Rough figures, taken from calculations and perturbed at random

approximate HSE06 predicts that carbon on the oxygen site paired with an extra, interstitial lithium atom in monoclinic HfO2 (remark: C_O–Li_i(+5) may not be converged) has a ε(+5/+1) referenced to the valence band edge of 2.65 eV.
approximate HSE06 gives Li on the Mg site next to a V_Mg vacancy in rock-salt MgO a transition level above valence band (-1/-2) of 1.77 eV.